## NASICON-type BaO$_{24}$P$_{6}$Ti$_{4}$
ML-r2SCAN results
phonon cutoff frequency: 1239 cm-1